Machine-learning estimates for possibly hypothetical materials (not calculations).

Compound  Symmetry  Theory  Molecular-field ordering temperature [K]
Ba3Mn2ZrO9  P-3m1  ML-r2SCAN meta-GGA  203
BiCoO3  Pnma  ML-r2SCAN+U  437